Rough figures, taken from calculations and perturbed at random

approximate HSE06 predicts that a complex of Zr occupying one Al site and an interstitial H atom at nearest-neighbour separation in α-Al2O3 has a binding energy, neutral complex from neutral partners of 3.42 eV.

approximate HSE06 predicts that Ga on Sn's site next to a vacancy of Sn in alpha-SnO has a charge-neutral pair binding energy of 1.28 eV.

approximate HSE06 predicts that Cd substituting for Ga next to a missing Ga atom in wurtzite GaN (remark: Cd_Ga–v_Ga can rearrange into a lower defect) has a complex binding energy, Cd_Ga(-1) + v_Ga(-2) → Cd_Ga–v_Ga(-3) of -0.81 eV.

approximate HSE06 gives C on Si's site next to Ge on Si's site in β-Si3N4 a binding energy for C_Si(+1) + Ge_Si(0) → C_Si–Ge_Si(+1) of 0.44 eV.

approximate HSE06 gives the Sn_Ga-Zn_Ga pair in InGaZnO4 (space group P2/m) (an ordered alloy) a binding energy (positive if they attract) (Sn_Ga(+1) + Zn_Ga(0) → Sn_Ga–Zn_Ga(+1)) of -0.13 eV.

approximate HSE06 predicts that H at an interstitial site immediately neighbouring the Cl_S substitutional defect in bulk 2H-WS2 has a binding energy of the 0 complex of 1.03 eV.

approximate HSE06 predicts that Si on Hf's site next to a vacancy of Zr in HfZrO4 (space group Pc) (an ordered alloy) (remark: Si_Hf–v_Zr(0) can rearrange into a lower defect; the host may rearrange around Si_Hf–v_Zr(0); Si_Hf–v_Zr can rearrange into a lower defect; v_Zr(0) can rearrange into a lower defect; the host may rearrange around v_Zr(0); v_Zr can rearrange into a lower defect) has a binding energy (positive if they attract) (Si_Hf(0) + v_Zr(0) → Si_Hf–v_Zr(0)) of 0.88 eV.

approximate HSE06 predicts that the Sr_Hf-Cu_i complex in monoclinic HfO2 (remark: the host may rearrange around Sr_Hf(0)) has a binding energy in the neutral charge state of 6.5 eV.

approximate HSE06 gives the B_Al-Ga_Al complex in wurtzite AlN (space group P63mc) a binding energy (positive if they attract) (B_Al(0) + Ga_Al(0) → B_Al–Ga_Al(0)) of 0.29 eV.

approximate HSE06 gives the C_O-Na_i complex in α-quartz SiO2 a binding energy (positive if they attract) (Fermi level at mid-gap) of 0.08 eV.

approximate HSE06 predicts that the Al_Y-Zr_Y pair in cubic Y2O3 has a binding energy (attraction positive) for Al_Y(0) + Zr_Y(+1) → Al_Y–Zr_Y(+1) of 0.38 eV.

approximate HSE06 gives a complex of substitutional gallium on the silicon sublattice and phosphorus at a germanium site in zinc-blende SiGe (an ordered alloy) a binding energy of the pair in charge state 0 of 0.76 eV.

approximate HSE06 gives a single O vacancy next to Ag on the Zn sublattice in zincite (ZnO) a pair binding energy at total charge +1 of 1.98 eV.

approximate HSE06 predicts that a nearest-neighbor pair of Si on the Ga site and F in place of one O atom in β-Ga2O3 has a neutral binding energy of -0.61 eV.

approximate HSE06 gives the Ga_Zr substitutional defect adjacent to one La atom in place of a host Zr atom in monoclinic ZrO2 a binding energy (attraction positive) for Ga_Zr(-1) + La_Zr(-1) → Ga_Zr–La_Zr(-2) of 0.05 eV.

approximate HSE06 gives a Mg_Ga substitution paired with an O atom occupying an As site in zinc-blende GaAs (remark: the host may rearrange around O_As(-1)) a binding energy associated with Mg_Ga(-1) + O_As(-1) → Mg_Ga–O_As(-2) of 0.67 eV.

approximate HSE06 gives Zn on the Ga sublattice paired with S on the As sublattice at nearest-neighbour distance in CuAu-I ordered InGaAs2 (an ordered alloy) a complex binding energy, S_As(+1) + Zn_Ga(-1) → S_As–Zn_Ga(0) of 0.55 eV.

approximate HSE06 predicts that Al on B's site next to Be on B's site in h-BN (space group P63/mmc) has a neutral-state association energy of 0.63 eV.

approximate HSE06 gives the 1NN complex of the N interstitial with one Bi atom in place of a host Si atom in silicon a stabilization energy of the pair in Bi_Si(+1) + N_i(-1) → Bi_Si–N_i(0) of 1.06 eV.

approximate HSE06 gives a C atom at an interstitial site beside a Ti atom occupying a Si site in 4H-SiC a stabilization energy of the pair in Ti_Si(0) + C_i(-1) → Ti_Si–C_i(-1) of 1.97 eV.